Machine-learning estimates, not calculations

Within ML-predicted r2SCAN+rVV10, a Mo₂B (001) (I4/mcm)/NaLuS₂ (101̄4) (R3̄m) junction (remark: this method failed a lab check: work of separation) is found to have an interfacial work of separation of 1.51 J/m^2.

Within ML-predicted r2SCAN+rVV10, a CaIn₂P₂ (0001) (P6₃/mmc)/Cs₂TeBr₆ (111) (Fm3̄m) junction is found to have an interfacial work of separation of 0.99 J/m^2.

Within ML-predicted r2SCAN+rVV10, an AlPO₄ (0001) (P3₁21)/Ga₂O₃ (0001) (R3̄c) junction is found to have an interfacial work of separation of 2.23 J/m^2.

P21/m MoTe2(001) on Fm-3m Cs2PbCl6(111) was studied in ML-predicted r2SCAN+rVV10 (remark: this method failed a lab check: work of separation), where its interfacial work of separation equals 0.24 J/m^2.

a CuI (101̄0) (P6₃mc)/ZnAl₂S₄ (111) (Fd3̄m) junction was studied in ML-predicted r2SCAN+rVV10, where its interfacial work of separation equals 0.74 J/m^2.

Within ML-predicted r2SCAN+rVV10, the Fe (110)–lithium niobate-structured LiTaO₃ (112̄0) interface (remark: this method failed a lab check: a work of adhesion's change between two substrates) is found to have an interfacial work of separation of 1.76 J/m^2.

the Cr (110)–MnP-structured IrSi (011) interface was studied in ML-predicted r2SCAN+rVV10 (remark: this method has passed no lab check, and failed one on pairs that react), where its interfacial work of separation equals 3.61 J/m^2.

a ScAl₃ (100) (Pm3̄m)/Ti₂InN (0001) (P6₃/mmc) junction was studied in ML-predicted r2SCAN+rVV10, where its interfacial work of separation equals 3.93 J/m^2.

a HfC (100) (Fm3̄m)/SnSe₂ (0001) (P3̄m1) junction was studied in ML-predicted r2SCAN+rVV10 (remark: this method failed a lab check: work of separation), where its interfacial work of separation equals 0.87 J/m^2.

a Sb (011̄5) (R3̄m)/CaCl₂ (100) (Pnnm) junction was studied in ML-predicted r2SCAN+rVV10 (remark: this method failed a lab check: work of separation), where its interfacial work of separation equals 0.18 J/m^2.

a Zr (0001) (P6₃/mmc)/GaN (0001)A (P6₃mc) junction was studied in ML-predicted r2SCAN+rVV10 (remark: this method failed a lab check: work of separation), where its interfacial work of separation equals 4.44 J/m^2.

a Ru₅Si₃ (100) (Pbam)/KO (111) (Cmce) junction was studied in ML-predicted r2SCAN+rVV10 (remark: this method failed a lab check: work of separation), where its interfacial work of separation equals 1.26 J/m^2.

a Cu₆Sn₅ (001) (C2/c)/TiRe (110) (Pm3̄m) junction was studied in ML-predicted r2SCAN+rVV10, where its interfacial work of separation equals 3.44 J/m^2.

P4/nmm InBi(001) on Fm-3m Ir(111) was studied in ML-predicted r2SCAN+rVV10, where its interfacial work of separation equals 2.31 J/m^2.

a BeS (110) (F4̄3m)/MgTe₂ (110) (Pa3̄) junction was studied in ML-predicted r2SCAN+rVV10, where its interfacial work of separation equals 0.4 J/m^2.

a BaTiO₃ (010) (Amm2)/HfGeTe₄ (010) (Cmc2₁) junction was studied in ML-predicted r2SCAN+rVV10, where its interfacial work of separation equals 0.34 J/m^2.